amorphous Ga14Te86 by ML-r2SCAN+D3 (remark: a learned potential made the glass) => form. energy -0.01 eV per atom
AgTl$_{3}$La$_{2}$Te$_{2}$ (#115) by ML-HSE06 with spin-orbit coupling where it matters, averaged at 300 K, over all directions => direction-averaged hole mass from HSE06 0.309 mₑ